Properties predicted by machine learning for real and hypothetical materials (not simulated directly).

compound	space group	method	result
P213 CoSi(110) on F-43m InAs(110)	-	ML-r2SCAN+rVV10	interface dipole 0.77 eV
orthorhombic VHf$_3$Al$_2$	Cmmm, orthorhombic	ML-r²SCAN	elastic constant (C44) 92.6 GPa
hexagonal SrZn$_3$Ir$_2$	P6/mmm, hexagonal	ML-r²SCAN	interband ε2 (0.75 eV) 36.7
orthorhombic TaRhSn$_4$	Pmn2$_1$, orthorhombic	ML-r2SCAN+rVV10	Debye temperature 262 K
La6Pt6Y17	I-43m	ML-r²SCAN	elastic constant (C44) 20.9 GPa
cubic Ra$_2$NdTaO$_6$	Fm$\bar{3}$m, cubic	ML-r²SCAN	mean sound speed 3.20 km/s
hexagonal CsMnIrH$_6$	P6$_3$22, hexagonal	ML-HSE	predicted least direct gap with spin-orbit coupling 3.47 eV
GePuF6	P-1	ML-r²SCAN	elastic constant (C12) 2 GPa